Approximate values: calculated results with some random noise added.

For C on O's site next to Si on Al's site in alpha-Al2O3 (R-3c), the metastable transition level below conduction band (+4/+3) at the approximate HSE level of theory is 6.9 eV.
Q: What is the approximate r²SCAN transition level above valence band (+1/0) for F on O's site next to a vacancy of O in rutile GeO2 (P42/mnm)? A: about 2.66 eV.
System: La migration by the interstitial mechanism in HfSiO4 (I41/amd, zircon-type, charge +3); functional: approximate r²SCAN; upper bound on the migration barrier (in all three dimensions): 2.34 eV.
Entry for the magnesium-sulfur pair (MgSi–SO) in α-quartz silica (remark: the host may rearrange around Mg_Si(0)): approximate HSE binding energy (positive if they attract) (between neutral defects) = about 4.36 eV.
At the approximate r2SCAN+rVV10 with HSE06 band edges level, the valence offset (film less substrate) for tetragonal Ca₄As₂O (001) on top of tetragonal BPO₄ (100) is about 7.93 eV.
The predicted valence offset (film less substrate) for rhombohedral AlF₃ (011̄2) on top of trigonal CdAs₂O₆ (101̄0), using approximate r2SCAN+rVV10 with HSE06 band edges, is -1.4 eV.
The approximate HSE prediction for the binding energy (positive if they attract) (between neutral defects) of Ga on Zn's site next to Ga on Zn's site in wurtzite ZnO (P63mc) is -1.07 eV.
The approximate HSE prediction for the binding energy (positive if they attract) (between neutral defects) of the magnesium-strontium pair (MgHf–SrHf) in ordered Hf₀.₅Zr₀.₅O₂ (Pc, chemically ordered alloy) (remark: the host may rearrange around Mg_Hf(0)) is about 0.85 eV.
The approximate r²SCAN value of the unrelaxed work of separation for a Re₃Nb/a-ZrO₂ gate stack (remark: a learned potential made the glass) is 3.52 J/m².
Method: approximate r²SCAN; property: lowest energy found relative to the nearest pair (charge +2, 5.67 Å apart); structure: the silicon-silicon pair (SiGa–SiGa) in zinc-blende gallium arsenide; value: 0.0 eV.
Result for migration of the Mg_Pt–V_Pt pair in fcc platinum, approximate r²SCAN level, top of the highest hop in which the guest moves: about 0.80 eV.
For the transition level above valence band (+2/-2) of the carbon-silicon pair (CO–SiZr) in monoclinic zirconia, approximate r²SCAN yields about 2.8 eV.
The table lists the approximate r²SCAN top of the highest hop in which the guest moves for migration of the Ru_Ni–V_Ni pair in orthorhombic nickel monosilicide as 3.1 eV.
